Machine-learning estimates, not calculations

| Compound | Symmetry | System | Theory | Result |
|---|---|---|---|---|
| 3C-SiC | F-43m | phosphorus substituting for silicon paired with the silicon vacancy | ML-HSE06 | complex binding energy, P_Si(+1) + v_Si(-1) → P_Si–v_Si(0) 0.7 eV |
| α-Al2O3 | - | Lu on Al's site next to Sn on Al's site | ML-HSE06 | binding energy for E_F pinned at mid-gap 0.09 eV |